| Compound | Space group | Functional | Electron work function [eV] |
|---|---|---|---|
| orthorhombic K3CeU3S8(021) surface | Pmmn, #59 | ML-r2SCAN+rVV10 | 3.14 |
| orthorhombic Sc3GaN(131) surface | Cmcm, #63 | ML-r2SCAN+rVV10 | 3.36 |